Approximate values from a learned model for possibly hypothetical materials (not calculations):

Task: estimate the ML model of the study of a defect (r²SCAN+rVV10, against HSE06's band edges) result for Cl_S in CdMg₂TeS₂ (Cmc2₁) (remark: further charges may be stable).
Answer: defect's formation energy in mid-gap, under the growth that favours it 0.28 eV

Task: estimate the ML-r²SCAN, quasi-harmonic to first order result for Al₃TeS₂ (P6₃/mmc).
Answer: mean linear thermal expansion at 300 K by r2SCAN 10.7 10⁻⁶/K